Pd alloyed with N (T = 500 K); ML-r2SCAN meta-GGA; grain boundary segregation free energy -0.39 eV
Ti alloyed with Hf (T = 800 K); ML-r2SCAN meta-GGA; grain boundary segregation free energy -0.14 eV
Al alloyed with Y (T = 650 K); ML-r2SCAN meta-GGA; grain boundary segregation free energy -0.92 eV
Co in Rh at 450 K; ML-r2SCAN meta-GGA; grain boundary segregation free energy -0.18 eV
C in hcp Co at 850 K; ML-r2SCAN meta-GGA; grain boundary segregation free energy -0.54 eV
Ni in Mo at 750 K; ML-r2SCAN meta-GGA; grain boundary segregation free energy -1.20 eV
As in Cu at 500 K; ML-r2SCAN meta-GGA; grain boundary segregation free energy -0.62 eV
Ni alloyed with Te (T = 650 K); ML-r2SCAN meta-GGA; grain boundary segregation free energy -0.93 eV
Tl in Pd at 900 K; ML-r2SCAN meta-GGA; grain boundary segregation free energy -0.25 eV
Ta alloyed with Ba (T = 800 K); ML-r2SCAN meta-GGA; grain boundary segregation free energy -1.67 eV
W in Al at 550 K; ML-r2SCAN meta-GGA; grain boundary segregation free energy -0.36 eV
Mo alloyed with Cr (T = 450 K); ML-r2SCAN meta-GGA; grain boundary segregation free energy -0.44 eV
Al alloyed with Sc (T = 550 K); ML-r2SCAN meta-GGA; grain boundary segregation free energy -0.38 eV
Ge in Ni at 650 K; ML-r2SCAN meta-GGA; grain boundary segregation free energy -0.37 eV
Cd in Al at 800 K; ML-r2SCAN meta-GGA; grain boundary segregation free energy -0.37 eV
Cu alloyed with As (T = 900 K); ML-r2SCAN meta-GGA; grain boundary segregation free energy -0.58 eV
N in Ni at 550 K; ML-r2SCAN meta-GGA; grain boundary segregation free energy -0.87 eV
Na in Al at 700 K; ML-r2SCAN meta-GGA; grain boundary segregation free energy -0.77 eV
Cu alloyed with S (T = 700 K); ML-r2SCAN meta-GGA; grain boundary segregation free energy -0.96 eV
P in Mo at 400 K; ML-r2SCAN meta-GGA; grain boundary segregation free energy -1.84 eV
Mo alloyed with Be (T = 450 K); ML-r2SCAN meta-GGA; grain boundary segregation free energy -1.36 eV
Mo alloyed with H (T = 800 K); ML-r2SCAN meta-GGA; grain boundary segregation free energy -0.81 eV
Mo alloyed with N (T = 850 K); ML-r2SCAN meta-GGA; grain boundary segregation free energy -2.08 eV
H in Co at 650 K; ML-r2SCAN meta-GGA; grain boundary segregation free energy -0.21 eV
Ti alloyed with Ta (T = 600 K); ML-r2SCAN meta-GGA; grain boundary segregation free energy -0.21 eV
B in Ta at 400 K; ML-r2SCAN meta-GGA; grain boundary segregation free energy -2.63 eV
Ag alloyed with Sb (T = 550 K); ML-r2SCAN meta-GGA; grain boundary segregation free energy -0.17 eV
Cu alloyed with H (T = 800 K); ML-r2SCAN meta-GGA; grain boundary segregation free energy -0.20 eV
Ir alloyed with S (T = 450 K); ML-r2SCAN meta-GGA; grain boundary segregation free energy -1.92 eV
Au alloyed with S (T = 500 K); ML-r2SCAN meta-GGA; grain boundary segregation free energy -0.69 eV
Al alloyed with P (T = 450 K); ML-r2SCAN meta-GGA; grain boundary segregation free energy -0.61 eV
Pt alloyed with O (T = 450 K); ML-r2SCAN meta-GGA; grain boundary segregation free energy -0.57 eV